All values below are estimates from a machine-learned model of what the named method would give, not calculations or measurements. Some random noise has been added.

The surrogate r2SCAN prediction for the solute segregation energy (energy with the dopant at its preferred interface site less that with it in the semiconductor) of S occupying one Si site where PtSn4 meets SiGe(110) (remark: an idealized interface) is -2.2 eV.
The surrogate HSE06 number for the binding energy (positive if they attract) (between neutral defects) of the Ta_i-Cl_i complex in Ge is 0.6 eV.
The surrogate r²SCAN+rVV10 number for the relaxed interfacial work of separation of Na(110) bonded to TiSi2(001) (C54 type) with 1.50 ML of N in between (remark: this method has passed no lab check, and failed one on pairs that react) is 1.1 J/m².
In surrogate HSE06, the E<sub>b</sub> (energy released on pairing) for neutral pair from neutral constituents associated with the N<sub>O</sub>–Cr<sub>i</sub> complex in cubic Sc<sub>2</sub>O<sub>3</sub> (Ia-3) is about 3.8 eV.
Estimated interface segregation energy for a single Zn atom replacing Si sitting between the ErAu film and the Si(111) surface (remark: an idealized interface) (surrogate r2SCAN): -1.63 eV.
The total binding energy (fully separated minus clustered, neutral charge states throughout) for the dopant-decorated vacancy AsSV in diamond cubic Si (Fd-3m), according to surrogate HSE06, is 4.5 eV.
Surrogate r²SCAN+rVV10 work of separation (relaxed separated slabs minus the joined interface, per unit area, with the impurity on its preferred side) for the W(110)/N-ended TaN(11-21) (ε-TaN type) interface after the addition of Cl at a dose of 6.4e14 cm^-2 (remark: this method has passed no lab check, and failed one on pairs that react): 0.5 J/m².
Estimated total binding energy (fully separated minus clustered, neutral charge states throughout) for the Mg2Be2V complex in diamond-cubic germanium (surrogate HSE06): 2.7 eV.
